Ta5Nb12Re2Au5 (space group Pmc21)
functional: ML-r2SCAN
estimated band gap Eg: 0.00 eV

orthorhombic La₃CuO₆ (space group Cmc2₁, #36)
functional: ML-r2SCAN
estimated band gap Eg: 0.71 eV

orthorhombic KSrPO₄ (space group P2₁2₁2₁, #19)
functional: ML-r²SCAN+rVV10
estimated band gap Eg: 6.02 eV

triclinic BaSiF₆ (space group P1, #1)
functional: ML-r2SCAN
estimated band gap Eg: 7.71 eV

orthorhombic BBi₂UO₈ (space group Cmmm, #65)
functional: ML-r2SCAN
estimated band gap Eg: 0.10 eV

HfTi3Tl4F20 (space group C2/c)
functional: ML-r²SCAN+rVV10
estimated band gap Eg: 3.72 eV

Y4MgAg3 (space group Im-3m)
functional: ML-r2SCAN
estimated band gap Eg: 0.00 eV

tetragonal Co₂NiCuN (space group P4/mmm, #123)
functional: ML-r²SCAN+D3
estimated band gap Eg: 0.00 eV